a-Ca0.8Ge0.2O1.2/1L-MoSe2; ML-r²SCAN with hybrid band edges (remark: a learned potential made the glass; this method failed a lab check); electron barrier 2.69 eV
TiRh3/3C-SiC(001) stack; ML-DFT (r2SCAN); interface energy 1.38 J/m²